Machine-learning estimates, not calculations

| compound | symmetry | system | method | migration barrier [eV] |
|---|---|---|---|---|
| wurtzite ZnO | #186 | Co interstitial migration, charge state 0 | ML-estimated HSE06 | 0.47 |
| GaN | P63mc | Cu migration by the interstitial mechanism, wurtzite, charge +2 | ML-estimated HSE06 | 1.13 |